Estimated by a model fitted to DFT

Task: estimate the surrogate DFT-HSE06 result for a pair made of a sodium interstitial defect and the hafnium vacancy (Na_{i}–V_{Hf}) in monoclinic hafnium oxide.
Answer: binding energy (positive if they attract) (v_Hf(+1) + Na_i(+1) → v_Hf–Na_i(+2)) 1.48 eV